Machine-learning estimates, not calculations

- silica(101) (I-42d) covered by selenium dioxide (100): ML-r²SCAN+rVV10 work of interfacial separation 0.92 J m⁻²
- Pm-3m ScPt(110) on Fd-3m LaPt2(110): ML-r²SCAN+rVV10 work of interfacial separation 2.64 J m⁻²
- Fm-3m Ag(111) on R-3 SbI3(01-12): ML-r²SCAN+rVV10 (remark: this method failed a lab check: work of separation) work of interfacial separation 0.7 J m⁻²
- Nb2Se(001) covered by gold(110): ML-r²SCAN+rVV10 work of interfacial separation 1.43 J m⁻²
- lanthanum copper oxysulfide (001) covered by calcium(100): ML-r²SCAN+rVV10 (remark: this method failed a lab check: work of separation) work of interfacial separation 2.63 J m⁻²
- dicobalt silicide (101) covered by tantalum dioxide (110): ML-r²SCAN+rVV10 work of interfacial separation 2.16 J m⁻²
- distrontium silicide (100) covered by tantalum(100): ML-r²SCAN+rVV10 (remark: this method failed a lab check: work of separation) work of interfacial separation 1.47 J m⁻²
- zinc oxide (10-10) covered by V3B2(100): ML-r²SCAN+rVV10 (remark: this method failed a lab check: work of separation) work of interfacial separation 2.82 J m⁻²
- cubic copper(I) iodide (110) covered by platinum digermanide (101): ML-r²SCAN+rVV10 (remark: this method failed a lab check: work of separation) work of interfacial separation 0.72 J m⁻²
- cubic hafnium oxide (111) covered by neodymium phosphate (001): ML-r²SCAN+rVV10 work of interfacial separation 1.31 J m⁻²
- lanthanum indate (001) covered by dysprosium dihydride (110): ML-r²SCAN+rVV10 (remark: this method failed a lab check: work of separation) work of interfacial separation 1.77 J m⁻²
- SnSb2Te4(0001) covered by aluminum(100): ML-r²SCAN+rVV10 (remark: this method failed a lab check: work of separation) work of interfacial separation 0.53 J m⁻²
- P21/c MoO2(100) on P63/mmc Pm(0001): ML-r²SCAN+rVV10 work of interfacial separation 2.85 J m⁻²
- P4/nmm PbClF(001) on P-62m SrAs(10-10): ML-r²SCAN+rVV10 work of interfacial separation 0.94 J m⁻²
- SrSn2As2(0001) covered by CoPt(100): ML-r²SCAN+rVV10 work of interfacial separation 2.12 J m⁻²
- barium molybdate (101) covered by strontium(0001): ML-r²SCAN+rVV10 (remark: this method failed a lab check: work of separation) work of interfacial separation 0.82 J m⁻²
- I4/mcm Hf2Ge(101) on P-6m2 MoP(10-10): ML-r²SCAN+rVV10 work of interfacial separation 3.13 J m⁻²
- lanthanum oxyorthosilicate (100) covered by hafnium disilicide (010): ML-r²SCAN+rVV10 (remark: this method failed a lab check: work of separation) work of interfacial separation 1.27 J m⁻²
- Fm-3m Rh(110) on P63/mmc MoSe2(0001): ML-r²SCAN+rVV10 (remark: this method failed a lab check: work of separation) work of interfacial separation 1.48 J m⁻²
- PdCoO2(01-12) covered by MgAg(100): ML-r²SCAN+rVV10 work of interfacial separation 2.39 J m⁻²
- KErS2(0001) covered by AlB2-type yttrium disilicide (11-20): ML-r²SCAN+rVV10 (remark: this method failed a lab check: work of separation) work of interfacial separation 0.37 J m⁻²
- Im-3m Nb(110) on Pm-3n Nb3Pt(110): ML-r²SCAN+rVV10 work of interfacial separation 4.48 J m⁻²
- potassium iodide (100) covered by silver(111): ML-r²SCAN+rVV10 (remark: this method failed a lab check: work of separation) work of interfacial separation 0.38 J m⁻²
- tetragonal molybdenum dioxide (100) covered by AlB2-type yttrium disilicide (11-20): ML-r²SCAN+rVV10 work of interfacial separation 1.09 J m⁻²
- potassium lanthanum sulfide (0001) covered by gallium antimonide (111)A: ML-r²SCAN+rVV10 work of interfacial separation 0.27 J m⁻²
- Fm-3m CaF2(110) on Pnma LaGaO3(001): ML-r²SCAN+rVV10 work of interfacial separation 1.17 J m⁻²
- NdCd(110) covered by Cu6Sn5(110): ML-r²SCAN+rVV10 work of interfacial separation 2.11 J m⁻²
- calcium bromide (110) covered by silica(101) (I-42d): ML-r²SCAN+rVV10 work of interfacial separation 1.51 J m⁻²
- lanthanum oxytelluride (101) covered by sodium yttrium sulfide (10-11): ML-r²SCAN+rVV10 work of interfacial separation 0.78 J m⁻²
- Fd-3m YIr2(110) on I4/mmm NbPd3(101): ML-r²SCAN+rVV10 work of interfacial separation 5.07 J m⁻²
- potassium aurate (010) covered by SrZn2As2(10-11): ML-r²SCAN+rVV10 work of interfacial separation 0.21 J m⁻²
- boron phosphide (111)B covered by platinum tetrafluoride (110): ML-r²SCAN+rVV10 work of interfacial separation 3.75 J m⁻²